| Compound | Functional | Remark | Electron barrier from the first layer into the second [eV] |
|---|---|---|---|
| InP/MgSe<sub>0.625</sub>S<sub>0.375</sub> heterostructure on InP(001) | ML-HSE06 with spin–orbit coupling | this method failed a lab check | 0.8 |
| In<sub>0.5</sub>Al<sub>0.25</sub>Ga<sub>0.25</sub>As/Zn<sub>0.9375</sub>Hg<sub>0.0625</sub>Te heterostructure on InP(001) | ML-HSE06 with spin–orbit coupling | this method failed a lab check | 1.1 |
| Ga<sub>0.375</sub>In<sub>0.625</sub>P/Al<sub>0.25</sub>Ga<sub>0.75</sub>As<sub>0.8125</sub>Sb<sub>0.1875</sub> heterostructure on GaAs(001) | ML-HSE06 with spin–orbit coupling | this method failed a lab check | 0.2 |
| Ge/In0.1875Al0.625Ga0.1875P on Si0.75Ge0.25(001) | ML-HSE06 with spin–orbit coupling | this method failed a lab check | -0.2 |
| Si0.6875Ge0.3125/Si0.9375Ge0.0625 on Si0.75Ge0.25(001) | ML-HSE06 with spin–orbit coupling | this method failed a lab check | -0.2 |
| Cd<sub>0.8125</sub>Zn<sub>0.1875</sub>Se/GaSb<sub>0.9375</sub>As<sub>0.0625</sub> heterostructure on GaSb(001) | ML-HSE06 with spin–orbit coupling | this method failed a lab check | 0.5 |
| In<sub>0.4375</sub>Al<sub>0.5625</sub>As<sub>0.875</sub>P<sub>0.125</sub>/In<sub>0.1875</sub>Al<sub>0.8125</sub>As<sub>0.625</sub>P<sub>0.375</sub> heterostructure on GaAs(001) | ML-HSE06 with spin–orbit coupling | this method failed a lab check | -0.1 |
| Ge<sub>0.84375</sub>Si<sub>0.15625</sub>/Al<sub>0.75</sub>Ga<sub>0.25</sub>As<sub>0.3125</sub>Sb<sub>0.6875</sub> heterostructure on In<sub>0.75</sub>Ga<sub>0.25</sub>P(110) | ML-HSE06 with spin–orbit coupling | this method failed a lab check | 0.3 |
| InAs/Ga<sub>0.1875</sub>In<sub>0.8125</sub>As heterostructure on InP(001) | ML-HSE06 with spin–orbit coupling | this method failed a lab check | 0.0 |
| Ga<sub>0.8125</sub>Al<sub>0.1875</sub>P/Ga<sub>0.8125</sub>In<sub>0.1875</sub>P heterostructure on In<sub>0.4375</sub>Ga<sub>0.5625</sub>P(001) | ML-HSE06 with spin–orbit coupling | this method failed a lab check | 0.2 |
| In<sub>0.625</sub>Al<sub>0.3125</sub>Ga<sub>0.0625</sub>As/AlSb<sub>0.4375</sub>As<sub>0.5625</sub> heterostructure on GaAs(001) | ML-HSE06 with spin–orbit coupling | this method failed a lab check | 0.2 |
| InP<sub>0.375</sub>As<sub>0.625</sub>/Mg<sub>0.1875</sub>Hg<sub>0.8125</sub>S heterostructure on InP(001) | ML-HSE06 with spin–orbit coupling | this method failed a lab check | -0.5 |
| MgTe<sub>0.6875</sub>S<sub>0.3125</sub>/Cd<sub>0.1875</sub>Mg<sub>0.8125</sub>Se<sub>0.75</sub>Te<sub>0.25</sub> heterostructure on InAs(001) | ML-HSE06 with spin–orbit coupling | this method failed a lab check | -0.5 |
| GaAs/In<sub>0.0625</sub>Al<sub>0.9375</sub>As<sub>0.625</sub>P<sub>0.375</sub> heterostructure on Ge(110) | ML-HSE06 with spin–orbit coupling | this method failed a lab check | 0.0 |
| ZnS<sub>0.1875</sub>Se<sub>0.75</sub>Te<sub>0.0625</sub>/InP heterostructure on InP(110) | ML-HSE06 with spin–orbit coupling | this method failed a lab check | -0.1 |
| ZnO/Mg<sub>0.0625</sub>Cd<sub>0.25</sub>Zn<sub>0.6875</sub>O heterostructure on GaN(0001) | ML-HSE06 with spin–orbit coupling | this method failed a lab check | -0.5 |
| Sn<sub>0.125</sub>Ge<sub>0.875</sub>/In<sub>0.5625</sub>Al<sub>0.4375</sub>As<sub>0.375</sub>P<sub>0.625</sub> heterostructure on ZnSe(001) | ML-HSE06 with spin–orbit coupling | this method failed a lab check | 0.3 |
| Zn<sub>0.75</sub>Mg<sub>0.25</sub>O/Ga<sub>0.5625</sub>Al<sub>0.4375</sub>N heterostructure on Cd<sub>0.25</sub>Zn<sub>0.75</sub>O(0001) | ML-HSE06 with spin–orbit coupling | this method failed a lab check | 0.4 |
| MgSe/Zn<sub>0.4375</sub>Hg<sub>0.5625</sub>Se heterostructure on Zn<sub>0.25</sub>Mg<sub>0.75</sub>S(001) | ML-HSE06 with spin–orbit coupling | this method failed a lab check | -1.5 |
| In<sub>0.9375</sub>Ga<sub>0.0625</sub>As<sub>0.3125</sub>P<sub>0.6875</sub>/GaSb<sub>0.375</sub>As<sub>0.625</sub> heterostructure on GaP(001) | ML-HSE06 with spin–orbit coupling | this method failed a lab check | 0.4 |
| Ge<sub>0.875</sub>Si<sub>0.125</sub>/In<sub>0.25</sub>Al<sub>0.75</sub>As<sub>0.25</sub>P<sub>0.75</sub> heterostructure on Al<sub>0.875</sub>Ga<sub>0.125</sub>As(001) | ML-HSE06 with spin–orbit coupling | this method failed a lab check | -0.1 |
| Ga<sub>0.1875</sub>In<sub>0.8125</sub>As/Ge<sub>0.84375</sub>Si<sub>0.15625</sub> heterostructure on GaAs(110) | ML-HSE06 with spin–orbit coupling | this method failed a lab check | 0.4 |
| CdS<sub>0.0625</sub>Se<sub>0.3125</sub>Te<sub>0.625</sub>/InAs heterostructure on CdTe(001) | ML-HSE06 with spin–orbit coupling | this method failed a lab check | -0.8 |
| ZnS<sub>0.0625</sub>Se<sub>0.8125</sub>Te<sub>0.125</sub>/Al<sub>0.9375</sub>In<sub>0.0625</sub>P heterostructure on In<sub>0.125</sub>Al<sub>0.875</sub>As(001) | ML-HSE06 with spin–orbit coupling | this method failed a lab check | -0.2 |
| Ga<sub>0.25</sub>In<sub>0.75</sub>As/Al<sub>0.0625</sub>Ga<sub>0.9375</sub>As<sub>0.3125</sub>Sb<sub>0.6875</sub> heterostructure on InP(110) | ML-HSE06 with spin–orbit coupling | this method failed a lab check | 0.7 |
| ZnSe/In<sub>0.375</sub>Ga<sub>0.625</sub>As<sub>0.8125</sub>Sb<sub>0.1875</sub> heterostructure on InP(001) | ML-HSE06 with spin–orbit coupling | this method failed a lab check | -0.5 |
| In<sub>0.875</sub>Ga<sub>0.125</sub>As<sub>0.4375</sub>P<sub>0.5625</sub>/In<sub>0.125</sub>Al<sub>0.75</sub>Ga<sub>0.125</sub>As<sub>0.75</sub>Sb<sub>0.25</sub> heterostructure on InP(001) | ML-HSE06 with spin–orbit coupling | this method failed a lab check | 0.8 |
| In<sub>0.5625</sub>Al<sub>0.1875</sub>Ga<sub>0.25</sub>As/In<sub>0.625</sub>Ga<sub>0.375</sub>As<sub>0.375</sub>P<sub>0.625</sub> heterostructure on InP(001) | ML-HSE06 with spin–orbit coupling | this method failed a lab check | 0.1 |
| GaAs/In<sub>0.4375</sub>Al<sub>0.5625</sub>As<sub>0.375</sub>P<sub>0.625</sub> heterostructure on In<sub>0.25</sub>Ga<sub>0.75</sub>As(001) | ML-HSE06 with spin–orbit coupling | this method failed a lab check | 0.3 |
| AlSb/AlSb heterostructure on GaSb(110) | ML-HSE06 with spin–orbit coupling | this method failed a lab check | 0.0 |
| Ga<sub>0.25</sub>In<sub>0.75</sub>As/Zn<sub>0.9375</sub>Mg<sub>0.0625</sub>Se<sub>0.1875</sub>Te<sub>0.8125</sub> heterostructure on InP(001) | ML-HSE06 with spin–orbit coupling | this method failed a lab check | 1.3 |
| Ga<sub>0.6875</sub>In<sub>0.3125</sub>As/In<sub>0.1875</sub>Al<sub>0.25</sub>Ga<sub>0.5625</sub>As<sub>0.25</sub>Sb<sub>0.75</sub> heterostructure on In<sub>0.25</sub>Ga<sub>0.75</sub>As(001) | ML-HSE06 with spin–orbit coupling | this method failed a lab check | 0.6 |